{"formula": "amorphous Co61B13Fe23Sc3", "xc": "ML-DFT-r2SCAN", "remark": "a learned potential made the glass", "formation energy [eV/atom]": 0.0}
{"formula": "dibarium trisilicate (Ba2Si3O8)", "sg": "P21/c, #14", "case": "La_Ba center, in the growth that favours it most", "xc": "ML-r2SCAN with HSE06 band edges", "remark": "further charges may be stable", "formation energy with Fermi level in mid gap [eV]": -0.7}
{"formula": "Dy3V4Co2Si6", "sg": "I4mm, #107", "xc": "ML-DFT-r2SCAN", "resistivity at 300 K [μΩ cm]": 87}
{"formula": "Ag6Cd3Sb4Se9S3(10-11)", "sg": "R3, #146", "xc": "ML-DFT-r2SCAN", "ionization potential [eV]": 5.4}
{"formula": "WC(10-10) (P-6m2) on top of AlGaN2(010) (Pmc21) [wurtzite (10-10)]", "xc": "ML-r2SCAN+rVV10 with HSE06 band edges", "remark": "this method failed a lab check", "electron barrier [eV]": 1.7}
{"formula": "amorphous HfxTi1−xO2 (x = 0.6) on top of Si", "xc": "ML-r2SCAN with hybrid band edges", "remark": "a learned potential made the glass; this method failed a lab check", "electron barrier [eV]": 0.6}
{"formula": "ZnSnF4", "sg": "P-1", "case": "F on Sn's site", "xc": "ML-DFT-HSE06", "remark": "further charges may be stable", "transition level above valence band (+1/0) [eV]": 0.9}
{"formula": "LaBiHf4", "sg": "C2/m, #12", "xc": "ML-DFT-r2SCAN", "plasma frequency [eV]": 2.8}
{"formula": "AsS2", "sg": "P21", "xc": "ML-r2SCAN+rVV10", "hole mass [m_e]": 1.1}
{"formula": "MgScSiSnB", "sg": "Cmmm", "xc": "ML-DFT-r2SCAN", "plasma frequency [eV]": 4.4}
{"formula": "Sr3MnZn3Se6O", "sg": "Cmm2", "case": "F on Se's site", "xc": "ML-r2SCAN with HSE06 band edges", "remark": "further charges may be stable", "transition level above valence band (+1/0) [eV]": 2.1}
{"formula": "La2CoZnC", "sg": "P4/mmm", "case": "(201) surface", "xc": "ML-DFT-r2SCAN", "work function [eV]": 2.8}